Estimated by a model fitted to DFT

Crystal & Method & Remark & Result \\
\hline
hexagonal GaN(0001)B on a LiO(0001) substrate & estimated r2SCAN+rVV10 & - & work of interfacial separation 2.22 J/m2 \\
Ce(001)/ZrO2-terminated BaZrO3(001) interface & estimated r2SCAN+rVV10 & this method failed a lab check: a work of adhesion's change between two substrates & work of separation (WoS) 1.59 J/m2 \\
Fm-3m LaTe(100) on Fm-3m Mg2Sn(110) & estimated r2SCAN+rVV10 & this method failed a lab check: work of separation & work of interfacial separation 1.03 J/m2 \\
F-43m BN(100) on Cmc21 Cs2S3(010) & estimated r2SCAN+rVV10 & - & work of interfacial separation 0.86 J/m2 \\
AlInP2(001) [zincblende (100)] on a ScVO4(101) substrate & estimated r2SCAN+rVV10 & - & work of interfacial separation 0.9 J/m2 \\
LaMg2(111) on a MgO2H2(0001) substrate & estimated r2SCAN+rVV10 & this method failed a lab check: work of separation & work of interfacial separation 0.64 J/m2 \\
SrWO4(101) on a NaCl(100) substrate & estimated r2SCAN+rVV10 & - & work of interfacial separation 0.38 J/m2 \\
P6/mmm LaZn5(0001) on Pnma YAlO3(110) & estimated r2SCAN+rVV10 & this method failed a lab check: work of separation & work of interfacial separation 1.35 J/m2 \\
TlAlF4(001) on a CaTe(100) substrate & estimated r2SCAN+rVV10 & - & work of interfacial separation 0.2 J/m2 \\
Fm-3m CoSi2(110) on C2/m Ni3Sn4(001) & estimated r2SCAN+rVV10 & - & work of interfacial separation 2.66 J/m2 \\
TiH2(101) on an Ag2BaSnSe4(010) substrate & estimated r2SCAN+rVV10 & this method failed a lab check: work of separation & work of interfacial separation 0.9 J/m2 \\
Nb3B2(111) on a rhombohedral InSe(0001) substrate & estimated r2SCAN+rVV10 & this method failed a lab check: work of separation & work of interfacial separation 1.91 J/m2 \\